Rough figures, taken from calculations and perturbed at random

Calculations on diffusion of N-site O via N vacancies in zinc-blende boron nitride (+2 charge state) with approximate hybrid DFT (HSE06) (remark: The guest and the vacancy have formal charges of one sign, so they may repel, and be kept together only by the definition) yield a migration barrier for 3D percolation of 7.28 eV.

Calculations on Cl migration by the interstitial mechanism in HfSiO4 (space group I41/amd) (zircon-type, charge -1) with approximate hybrid DFT (HSE06) (remark: In r2SCAN a form with the displaced host atom further from the guest, or the host further rearranged, lies up to 0.6 eV below the lowest compact form) yield a migration energy along [0 0 1] of 0 eV.